Estimates for ideal, clean interfaces

estimated r2SCAN+rVV10 gives the Cu3Al (100)/ZrNi3 (10-10) interface a W_sep of 4.01 J/m².
estimated r2SCAN+rVV10 gives the polar orthorhombic zirconia (110)/lithium triborate (100) interface a W_sep of 1.89 J/m².